Values estimated by a neural network for known or invented materials (not calculations)

amorphous Ni0.69Nb0.24Si0.07; ML-DFT (r2SCAN) (remark: a learned potential made the glass; the modulus is about 15% above a fully relaxed glass's); Young's modulus E 142 GPa
Sr3BiN (110) on a Sr2Ge (100) substrate; ML-r²SCAN+rVV10 with HSE06 band edges; valence band step from Sr2Ge to Sr3BiN -0.08 eV
Cs3Ca2Mo3F16 (C2/m); ML-r²SCAN+U; formation enthalpy -3.26 eV atom⁻¹
amorphous Si0.49P0.33B0.18O2.08; ML-r²SCAN+rVV10 (remark: a learned potential made the glass); energy of formation from the elements -2.64 eV atom⁻¹
amorphous tantalum strontium zirconium boron oxynitride (Sr/(Ta+Sr+Zr+B) = 0.22, Zr/(Ta+Sr+Zr+B) = 0.2, B/(Ta+Sr+Zr+B) = 0.15, N/(N+O) = 0.45); ML-r²SCAN with HSE06's shift (remark: a learned potential made the glass; this method failed a lab check); predicted Tauc bandgap E_g 3.38 eV
FeRh2Si4 (C2/m), (20-1) surface; ML-DFT (r2SCAN); specific surface energy 1.52 J/m^2
SrV2O6 (101) on a t-ZrO2 (100) substrate; ML-r²SCAN+rVV10 with HSE06 band edges; valence band step from ZrO2 to SrV2O6 -0.52 eV
LuBiO3 (P63/mmc, hexagonal); ML-DFT (r2SCAN); static dielectric constant 42.6